Rb3Cu2Cl7 (Ccce) | ML-HSE06 hybrid DFT | predicted E_g: 2.14 eV
SrFe2(As2O7)2 (P-1), (001) surface, from the bulk band edges | ML-HSE06 hybrid DFT | ionization energy: 8.49 eV
ScSb₃Te₆ (R3̄m, #166), substitutional arsenic impurity at the antimony site, defect formation energy minimized over growth conditions | ML-r2SCAN+rVV10 with HSE06 band edges (remark: further charges may be stable) | formation energy for E_F in the middle of the band gap: 0.11 eV
Rb₃Mg₂CdCl₉ (P3̄m1, #164) | ML-r2SCAN+rVV10 | m_e*: 0.43 m_e
SrB₁₂O₁₉ (P6₃/mmc, #194), neutral strontium-site vacancy, under strontium-rich conditions | ML-r2SCAN meta-GGA | formation energy E_f: 12.49 eV
CoRhSn (P-62m), neutral Co vacancy, Co-rich | ML-DFT-LDA | formation energy E_f: 0.24 eV
Zn₃S₂Ge₃O₁₂ (Ia3̄d, #230) | ML-r2SCAN+U (remark: without LO-TO splitting) | highest phonon wavenumber at q = 0 (without LO–TO splitting): 943 1/cm
B3 ZnO, substitutional chromium impurity at the zinc site, defect formation energy minimized over growth conditions | ML-r2SCAN with HSE06 band edges (remark: further charges may be stable) | formation energy for E_F in the middle of the band gap: -0.31 eV
SrTe₃O₈ (Pmc2₁, #26) | ML-evGW0 | predicted E_g: 4.51 eV
Mg₂CuGa₂ (C2/m, #12) | ML-r2SCAN meta-GGA | shear modulus μ: 28.9 GPa
FeNi5Al4 (P-6m2) | ML-DFT (PBEsol) | resistivity ρ at 300 K: 13.4 μΩ cm
cubic GaAs(110)/orthorhombic antiperovskite Sr₃SiO(100) heterojunction | ML-r2SCAN+rVV10 with HSE06 band edges | valence band offset E_v(GaAs) − E_v(Sr₃SiO): -0.62 eV
BiGaO₂(CO₃) (P1̄, #2) | ML-r2SCAN+rVV10 | m_h: 2.27 m_e
GaAs₀.₀₆₂₅P₀.₉₃₇₅/ZnS₀.₆₂₅Se₀.₁₂₅Te₀.₂₅ heterojunction, pseudomorphic on In₀.₂₅Al₀.₇₅P(001) | ML-HSE06 + spin-orbit coupling (remark: this method failed a lab check) | valence band offset E_v(GaAs₀.₀₆₂₅P₀.₉₃₇₅) − E_v(ZnS₀.₆₂₅Se₀.₁₂₅Te₀.₂₅): 0.27 eV
CuGa₃N₂Se₂(001) (P4̄m2, #115) | an ML model of the study of adsorption in HSE06 (starting from r2SCAN's structures) | adsorption energy E_ads of CO calculated with the HSE06 hybrid functional: -0.69 eV
a-LaSiAlScOx (La:Si:Al:Sc = 48:42:7:3) | an ML model of a learned potential | mass per unit volume: 4.57 g/cm^3